- NaNiF$_{3}$ (Pnma): ML-r²SCAN+U bulk modulus K 83 GPa
- Ti2Au2SiN (P-3m1): ML-DFT (r2SCAN) estimated band-gap energy 0.00 eV
- Ti$_{8}$AlAg$_{2}$Ir (C2/m): ML-DFT (r2SCAN) Drude plasma frequency 2.33 eV
- KNiUTe3 (P-6m2): ML-r²SCAN+rVV10 Drude plasma frequency 1.54 eV
- SrGa$_{2}$InAs (P4/nmm): ML-DFT (r2SCAN) Drude plasma frequency 4.41 eV
- InAlAs$_{2}$(110)–Sn$_{4}$As$_{3}$ interface: ML-DFT (r2SCAN) interfacial energy 0.55 J/m²
- tungsten(110) [Im$\bar{3}$m]/orthorhombic Zn$_{2}$PN$_{3}$(100): ML-r²SCAN+rVV10 (remark: this method failed a lab check) interface separation energy 2.29 J/m²
- a-B$_{0.34}$C$_{0.28}$N$_{0.17}$H$_{0.21}$ (density 2.396 g/cm³): ML-r²SCAN+rVV10 (remark: a learned potential made the glass) formation energy E$_{f}$ -0.11 eV atom⁻¹
- a-Ta$_{2}$O$_{5}$-TeO$_{2}$ (molar ratio 52.7:47.3): ML-r²SCAN+rVV10 (remark: a learned potential made the glass) density ρ 6.85 g cm⁻³
- a-SiO$_{2}$-ZnO-TiO$_{2}$-WO$_{3}$ (molar ratio 35:24:23:18): ML-r²SCAN+rVV10 (remark: a learned potential made the glass) modulus of elasticity in tension 63 GPa
- amorphous Mo83Al17 oxynitride with 15% N: ML-r²SCAN+rVV10 (remark: a learned potential made the glass) density ρ 4.87 g cm⁻³
- Y$_{2}$FeIr$_{3}$P$_{4}$(20$\bar{1}$) slab (P2$_{1}$/m): ML-r²SCAN+rVV10 surface energy γ 1.66 J/m²